According to ML-r2SCAN+rVV10, monoclinic BaCdF4 in C2/c has a hole mass of 6.0 m0. According to ML-HSE06 with spin–orbit coupling, MgS0.375Se0.625/In0.4375Al0.5625As on InP(001) (remark: this method failed a lab check) has a ΔEv (MgS0.375Se0.625 relative to In0.4375Al0.5625As) of -1.74 eV.